A fitted model's guesses.

According to ML-r²SCAN+rVV10 with HSE06 band edges, an YB12(110) (Fm-3m) contact on KNbO3(010) (Amm2) (remark: this method failed a lab check) has an electron barrier of -0.1 eV. At the ML-r²SCAN+rVV10 with HSE06 band edges level, P63/mcm Y5Ge3(0001) on C2/c BiO2(111), fit 2 (remark: this method failed a lab check) shows an electron barrier of 0.0 eV. According to ML-r²SCAN+rVV10 with HSE06 band edges, I4/mmm SrGa4(103) on R-3m Sc6S(10-11) (remark: this method failed a lab check) has an electron barrier of 0.7 eV. According to ML-r²SCAN+rVV10 with HSE06 band edges, a Ti2AlN(0001) (P63/mmc) contact on PtP2(100) (Pa-3) (remark: this method failed a lab check) has an electron barrier of 1.0 eV.